Estimated by a model fitted to DFT

W2C(010) (Pbcn)/TaAs2(20-1) (C2/m) by ML-estimated r2SCAN+rVV10 -> interface separation energy 3.4 J m⁻²
P4/mmm FePt(100) on Cmcm ZrGe2(021) by ML-estimated r2SCAN+rVV10 -> interface separation energy 3.2 J m⁻²